- Rh (001) deposited on LaAlO₃ (101̄4): ML-r2SCAN+rVV10 with HSE06 band edges electron barrier height 2.05 eV
- Al (111) deposited on baddeleyite-structured ZrO₂ (111): ML-r2SCAN+rVV10 with HSE06 band edges electron barrier height 0.95 eV
- Ta (110) deposited on KBr (110): ML-r2SCAN+rVV10 with HSE06 band edges electron barrier height 1.43 eV
- Au(001) on SrO-ended SrTiO3(001) (cubic perovskite structure): ML-r2SCAN+rVV10 with HSE06 band edges electron barrier height 1.93 eV